Surrogate-model predictions

According to ML-estimated r2SCAN+rVV10, orthorhombic PtSi(011)/tetragonal MoSi₂(101) has a W_sep of 2.66 J/m^2. According to ML-estimated r2SCAN+rVV10, cubic YB₁₂(110)/hexagonal Mg(0001) has a W_sep of 2.33 J/m^2. At the ML-estimated r2SCAN+rVV10 level, cubic Cu(110)/cubic Li(111) shows a W_sep of 2.3 J/m^2. According to ML-estimated r2SCAN+rVV10, cubic HfO₂(111)/orthorhombic BaCl₂(001) has a W_sep of 0.47 J/m^2.